Estimated by a model fitted to DFT

h-BN [P63/mmc], In on B's site next to Mo on B's site; ML-estimated HSE06 (remark: shallow levels aren't counted); transition level above valence band (0/-1) 4.41 eV
quartz (SiO2) [P3221, no. 154], substitutional Te impurity at the O site complexed with a substitutional C impurity at the O site; estimated HSE06; binding energy (positive if they attract) (Fermi level at the conduction band's bottom) 1.27 eV